## cubic KMgF3(100)/α-MoB(001) junction
ML-r2SCAN+rVV10 results
remark: this method failed a lab check
work per unit area to separate the interface into two free surfaces: 0.83 J m-2

## β-W(111)/α-SeO2(100) junction
ML-r2SCAN+rVV10 results
remark: this method failed a lab check
work per unit area to separate the interface into two free surfaces: 4.71 J m-2

## hexagonal TaB2(10-11)/hexagonal Ti2InN(0001) junction
ML-r2SCAN+rVV10 results
remark: this method failed a lab check
work per unit area to separate the interface into two free surfaces: 4.73 J m-2

## P21/c TaON(100) on I-4 BPO4(100)
ML-r2SCAN+rVV10 results
remark: this method failed a lab check
work per unit area to separate the interface into two free surfaces: 1.37 J m-2

## Pm-3m HoMg(100) on I-42d AgGaTe2(101)
ML-r2SCAN+rVV10 results
remark: this method failed a lab check
work per unit area to separate the interface into two free surfaces: 2.47 J m-2

## cubic YSe(100)/fcc Au(100) junction, coincidence cell 4
ML-r2SCAN+rVV10 results
remark: this method failed a lab check
work per unit area to separate the interface into two free surfaces: 2.06 J m-2

## tetragonal Sr2Nb5O9(001)/fcc Ni(111) junction
ML-r2SCAN+rVV10 results
remark: this method failed a lab check
work per unit area to separate the interface into two free surfaces: 1.97 J m-2

## delafossite PtCoO2(01-12)/cubic AlP(111)A junction
ML-r2SCAN+rVV10 results
remark: this method failed a lab check
work per unit area to separate the interface into two free surfaces: 1.87 J m-2

## cubic MnSe(100)/cubic GaN(110) junction
ML-r2SCAN+rVV10 results
remark: this method failed a lab check
work per unit area to separate the interface into two free surfaces: 1.39 J m-2

## Pnma GeS(100) on Amm2 BaTiO3(010), fit 3
ML-r2SCAN+rVV10 results
remark: this method failed a lab check
work per unit area to separate the interface into two free surfaces: 0.52 J m-2

## δ-ZnCl2(100)/orthorhombic Co2Si(100) junction
ML-r2SCAN+rVV10 results
remark: this method failed a lab check
work per unit area to separate the interface into two free surfaces: 1.66 J m-2

## P-1 Te3SeO8(001) on Fm-3m Au(111)
ML-r2SCAN+rVV10 results
remark: this method failed a lab check
work per unit area to separate the interface into two free surfaces: 0.50 J m-2

## Cmcm ZrSi(001) on C2/m AlNbO4(110)
ML-r2SCAN+rVV10 results
remark: this method failed a lab check
work per unit area to separate the interface into two free surfaces: 1.41 J m-2

## fcc Au(111)/perovskite SrBiO3(10-1) junction
ML-r2SCAN+rVV10 results
remark: this method failed a lab check
work per unit area to separate the interface into two free surfaces: 1.09 J m-2

## trigonal Sb2Te(0001)/monoclinic TaS3(10-1) junction
ML-r2SCAN+rVV10 results
remark: this method failed a lab check
work per unit area to separate the interface into two free surfaces: 0.29 J m-2

## chalcopyrite MgGeP2(100)/tetragonal WO3(001) junction
ML-r2SCAN+rVV10 results
remark: this method failed a lab check
work per unit area to separate the interface into two free surfaces: 1.18 J m-2

## tetragonal Sn(110)/hexagonal AuSn(10-11) junction
ML-r2SCAN+rVV10 results
remark: this method failed a lab check
work per unit area to separate the interface into two free surfaces: 1.52 J m-2

## cubic Fe(110)/rhombohedral BaTiO3(11-20) junction
ML-r2SCAN+rVV10 results
remark: this method failed a lab check
work per unit area to separate the interface into two free surfaces: 1.68 J m-2

## hexagonal CdS(10-10)/cubic Mg3NF3(100) junction
ML-r2SCAN+rVV10 results
remark: this method failed a lab check
work per unit area to separate the interface into two free surfaces: 0.66 J m-2

## Fm-3m SrF2(110) on P2/c ScTaO4(110)
ML-r2SCAN+rVV10 results
remark: this method failed a lab check
work per unit area to separate the interface into two free surfaces: 1.07 J m-2

## bcc Cs(100)/β-Mn-type Mo3Al2C(100) junction
ML-r2SCAN+rVV10 results
remark: this method failed a lab check
work per unit area to separate the interface into two free surfaces: 1.08 J m-2

## tetragonal Y2BiO2(101)/cubic CdTe(111)B junction, coincidence cell 2
ML-r2SCAN+rVV10 results
remark: this method failed a lab check
work per unit area to separate the interface into two free surfaces: 0.92 J m-2

## cubic CuI(111)A/cubic BAs(110) junction
ML-r2SCAN+rVV10 results
remark: this method failed a lab check
work per unit area to separate the interface into two free surfaces: 0.60 J m-2

## cubic YZn(110)/orthorhombic Pd3B(010) junction, coincidence cell 2
ML-r2SCAN+rVV10 results
remark: this method failed a lab check
work per unit area to separate the interface into two free surfaces: 3.48 J m-2

## hexagonal CdS(10-10)/tetragonal Sr2TiO4(001) junction
ML-r2SCAN+rVV10 results
remark: this method failed a lab check
work per unit area to separate the interface into two free surfaces: 0.74 J m-2

## α-AlAsO4(0001)/hexagonal MoTe2(0001) junction
ML-r2SCAN+rVV10 results
remark: this method failed a lab check
work per unit area to separate the interface into two free surfaces: 0.29 J m-2

## cubic BaO(100)/cubic GeTe(111) junction
ML-r2SCAN+rVV10 results
remark: this method failed a lab check
work per unit area to separate the interface into two free surfaces: 0.76 J m-2

## monoclinic V2O5(001)/orthorhombic PbBi2S4(100) junction
ML-r2SCAN+rVV10 results
remark: this method failed a lab check
work per unit area to separate the interface into two free surfaces: 0.33 J m-2

## tetragonal HfH2(101)/tetragonal Ca4Sb2O(001) junction, coincidence cell 2
ML-r2SCAN+rVV10 results
remark: this method failed a lab check
work per unit area to separate the interface into two free surfaces: 0.84 J m-2

## Pm-3m SrZrO3(110) on I4/mmm Ba2ZrS4(001)
ML-r2SCAN+rVV10 results
remark: this method failed a lab check
work per unit area to separate the interface into two free surfaces: 0.91 J m-2

## trigonal BaMg2Bi2(0001)/orthorhombic RuP2(010) junction, coincidence cell 4
ML-r2SCAN+rVV10 results
remark: this method failed a lab check
work per unit area to separate the interface into two free surfaces: 1.05 J m-2

## I4/m Nb5Te4(110) on Fm-3m PbSe(110)
ML-r2SCAN+rVV10 results
remark: this method failed a lab check
work per unit area to separate the interface into two free surfaces: 0.53 J m-2